# Neural-network predictions for known or invented materials (not first-principles results)

compound & space group & theory & plasmonic quality −ε1/ε2 at 633 nm \\
\hline
Ba3Sr3Y9Sn4Te9 & P21/m, no. 11 & ML-DFT (r2SCAN) & 0.0 \\
CaNiIr2Ga4 & R-3m, no. 166 & ML-DFT (r2SCAN) & 0.3 \\
Y2Ag2Au & C2/m & ML-DFT (r2SCAN) & 0.5 \\
V6CoAu & Pm-3, no. 200 & ML-DFT (r2SCAN) & 0.3 \\
Y3La3Si8 & Immm, no. 71 & ML-DFT (r2SCAN) & 0.0 \\
Y2NiAuC & P4/mmm, no. 123 & ML-DFT (r2SCAN) & 0.1 \\
GaTiCo4 & P4/mmm, no. 123 & ML-DFT (r2SCAN) & 0.0 \\
Ba2Pd4PtSi3 & P-4m2, no. 115 & ML-DFT (r2SCAN) & 0.4 \\